Neural-network predictions for possibly hypothetical materials (not first-principles results).

formula	space group	theory	formation energy per atom [eV per atom]
ZrNi₂Cu	Pmmn	ML-r²SCAN	-0.3